Machine-learning estimates, not calculations

With ML-r2SCAN+rVV10, we obtain for I4/mcm Mo5Si3(101) on P21/c MoO2(100) a work of separation of 2.5 J/m².
Calculations on Pm-3m Cu3Au(111) on Im-3m W(110) with ML-r2SCAN+rVV10 yield a work of separation of 4 J/m².
Calculations on Pm-3m YZn(111) on Fm-3m Rh2P(111) with ML-r2SCAN+rVV10 yield a work of separation of 3 J/m².
With ML-r2SCAN+rVV10, we obtain for orthorhombic FeAl₃Si₂(110) with a hexagonal scandium diboride (101̄1) overlayer a work of separation of 2.9 J/m².
With ML-r2SCAN+rVV10, we obtain for chalcopyrite-type CuPN₂(100) with a CaCu5-type ThIr₅(101̄0) overlayer (remark: this method failed a lab check: work of separation) a work of separation of 3.6 J/m².
With ML-r2SCAN+rVV10, we obtain for tetragonal AgLaOS(102) with a cubic gallium phosphide (100) overlayer a work of separation of 1.1 J/m².
With ML-r2SCAN+rVV10, we obtain for cubic silicon(100) with a cubic Ir₃Ge₇(100) overlayer (remark: this method failed a lab check: work of separation) a work of separation of 2.5 J/m².
With ML-r2SCAN+rVV10, we obtain for tetragonal calcium molybdate (001) with a cubic copper(I) chloride (100) overlayer a work of separation of 0.6 J/m².
With ML-r2SCAN+rVV10, we obtain for P6/mmm YSi2(10-11) on Pbcm TlF(100) (remark: this method failed a lab check: work of separation) a work of separation of 0.4 J/m².
Calculations on cubic barium oxide (100) with a cubic TiIr₃(100) overlayer with ML-r2SCAN+rVV10 (remark: this method failed a lab check: work of separation) yield a work of separation of 2.1 J/m².
Calculations on monoclinic SrBi₂O₄(100) with a hexagonal Ti₂GaC(101̄0) overlayer with ML-r2SCAN+rVV10 (remark: this method failed a lab check: work of separation) yield a work of separation of 0.8 J/m².
With ML-r2SCAN+rVV10, we obtain for α-BiTaO₄(010) with a trigonal silver subfluoride (101̄0) overlayer (remark: this method failed a lab check: work of separation) a work of separation of 1.1 J/m².